Machine-learning estimates, not calculations

ML-HSE06 run on 4H-SiC, C at a site normally held by Si paired with Cl at a site normally held by Si at nearest-neighbour distance (remark: shallow levels aren't counted) finished: energy of the -1/-2 transition above the valence band top = 3.09 eV
surrogate HSE06 run on wurtzite BeO, complex of one Cr atom in an interstitial position and substitutional Lu on the Be site at nearest-neighbour separation (remark: shallow levels aren't counted) finished: transition level above valence band (+1/0) = 6.96 eV
ML-predicted HSE06 run on m-HfO2, S_O-Y_Hf complex (remark: shallow levels aren't counted) finished: thermodynamic charge transition level (+3/+1) from the valence band = 1.7 eV
ML-estimated HSE06 run on α-GaN, Al on Ga's site next to As on Ga's site (remark: shallow levels aren't counted) finished: energy of the +2/0 transition above the valence band top = 2.47 eV